Sc6NiGe2 (space group No. 62) | ML-r2SCAN | reflectivity at 633 nm: 46.4 %
Ti8CoCu3 (space group P4/mmm) | ML-r2SCAN | spin polarisation at the Fermi level: 0 %
VInAs (space group P-62m) | ML-r2SCAN | log-log slope of magnetic moment versus volume: 1.83
PbAlNbO5 (space group No. 15) | ML-r2SCAN | me* (DOS): 2.8 m₀